Estimated by a model fitted to DFT

formula	symmetry	case	method	result
gallium arsenide	-	Be(i)-O(i) complex	ML-predicted HSE06	pair binding energy (> 0 is attractive) for neutral defects 0.48 eV
sapphire (alumina)	-	Ge(Al)-Cu(i) complex	ML-HSE06	pair binding energy (> 0 is attractive) for (Ge(Al)-Cu(i))^{2+} from Ge(Al)^{+} + Cu(i)^{+} -0.26 eV
CuAu-I ordered As2GaIn	P-4m2	Hf(Ga)-Ti(Ga) complex, atomically ordered alloy	ML-HSE06	pair binding energy (> 0 is attractive) for EF at the VBM -0.22 eV
anatase titanium dioxide	-	Al(Ti)-Ni(i) complex	ML-predicted HSE06	pair binding energy (> 0 is attractive) for (Al(Ti)-Ni(i))^{-} from Al(Ti)^{-} + Ni(i)^{0} 0.29 eV
4H-SiC	P63mc	Al on C's site next to vanadium (V, which isn't a vacancy) on Si's site	ML-HSE06	pair binding energy (> 0 is attractive) for (Al(C)-vanadium(Si))^{-} from Al(C)^{-} + vanadium(Si)^{0} 0.65 eV
HZO	Pc	I(O)-v(Zr) complex, atomically ordered alloy	surrogate HSE06	pair binding energy (> 0 is attractive) for (I(O)-v(Zr))^{5+} from I(O)^{5+} + v(Zr)^{0} 6.27 eV
α-tin monoxide	-	Na interstitial next to the vanadium interstitial	surrogate HSE06	pair binding energy (> 0 is attractive) for (Na(i)-vanadium(i))^{3+} from Na(i)^{+} + vanadium(i)^{2+} -0.27 eV
wurtzite AlN	P63mc	Cl on N's site next to Fe on Al's site	ML-estimated HSE06	pair binding energy (> 0 is attractive) for neutral defects 2.94 eV
monoclinic hafnium oxide	P2_1/c	Sr(Hf)-Na(i) complex	ML-predicted HSE06	pair binding energy (> 0 is attractive) for EF at the CBM 0.31 eV
rutile tin dioxide	-	La(Sn)-v(O) complex	estimated HSE06	pair binding energy (> 0 is attractive) for (La(Sn)-v(O))^{2+} from La(Sn)^{0} + v(O)^{2+} 0.95 eV
gallium nitride	-	Ca(Ga)-N(i) complex	ML-estimated HSE06	pair binding energy (> 0 is attractive) for (Ca(Ga)-N(i))^{2+} from Ca(Ga)^{0} + N(i)^{2+} 1.92 eV
bixbyite indium oxide	Ia-3	Fe(In)-Sr(In) complex	estimated HSE06	pair binding energy (> 0 is attractive) for EF at the CBM 0.03 eV